Approximate values: calculated results with some random noise added.

For MnZr on amorphous Al2O3 (remark: a learned potential made the glass), approximate r2SCAN gives the work of separation with slabs frozen at the interface geometry as 3.24 J/m².
In this work, the work of separation with slabs frozen at the interface geometry for amorphous HfO2 with a Mo3Ru overlayer (remark: a learned potential made the glass) at the approximate r2SCAN level is 2.8 J/m².
Entry for the VS2/monolayer α-In2Se3 (tetrahedral In down) junction: approximate r2SCAN+rVV10 unrelaxed interfacial cleavage energy = about 0.07 J/m².
If approximate r2SCAN is used for largely disordered PtZr on amorphous Al2O3 (remark: a learned potential made the glass), the resulting work of separation with slabs frozen at the interface geometry is about 3.35 J/m².
The unrelaxed interfacial cleavage energy for the As(01-12)/monolayer MoTe2 junction, according to approximate r2SCAN+rVV10, is about 0.58 J/m².
Entry for the In(001)/monolayer WSSe (S side down) junction: approximate r2SCAN+rVV10 unrelaxed interfacial cleavage energy = about 0.68 J/m².
Approximate r2SCAN | amorphous Al2O3 with a crystalline WYN2 overlayer, with 7 O/nm² at the interface (remark: a learned potential made the glass) | work of separation with slabs frozen at the interface geometry | 3.6 J/m²
What does approximate r2SCAN+rVV10 give for the unrelaxed interfacial cleavage energy of the Au(110)/monolayer α-In2Se3 (tetrahedral In down) junction? 0.79 J/m².
We consider amorphous Al2O3 with a Hf3Ca overlayer (remark: a learned potential made the glass), for which the approximate r2SCAN work of separation with slabs frozen at the interface geometry is 3.17 J/m².
The approximate r2SCAN work of separation with slabs frozen at the interface geometry for amorphous HfO2 with a crystalline WYN2 overlayer, with 4.5 O/nm² at the interface (remark: a learned potential made the glass) is 4.1 J/m².
Density functional theory with approximate r2SCAN puts the work of separation with slabs frozen at the interface geometry for amorphous HfO2 with a crystalline CdW overlayer, with 7 O/nm² at the interface (remark: a learned potential made the glass) at 2.22 J/m².
Approximate r2SCAN+rVV10 unrelaxed interfacial cleavage energy for the Ru(0001)/monolayer ZrSe3 junction (remark: the sheet didn't stay whole): about 2.42 J/m².
For amorphous Al2O3 with a crystalline Ta3Pt overlayer, with 2 O/nm² at the interface (remark: a learned potential made the glass), we find the approximate r2SCAN work of separation with slabs frozen at the interface geometry to be about 2.90 J/m².
What does approximate r2SCAN give for the work of separation with slabs frozen at the interface geometry of amorphous SiO2 with a Ti3Co overlayer (remark: a learned potential made the glass)? about 3.36 J/m².
Next is crystalline CuNi on amorphous HfSiO4 with 2 O/nm² between them (remark: a learned potential made the glass), where approximate r2SCAN puts the work of separation with slabs frozen at the interface geometry at 1.2 J/m².
Estimated unrelaxed interfacial cleavage energy for the Ru(10-10)/monolayer ZrS3 junction (remark: the sheet didn't stay whole) (approximate r2SCAN+rVV10): about 4.12 J/m².
Within approximate r2SCAN+rVV10, the unrelaxed interfacial cleavage energy for the Co(10-10)/monolayer MoSSe (Se side down) junction comes to 1.06 J/m².
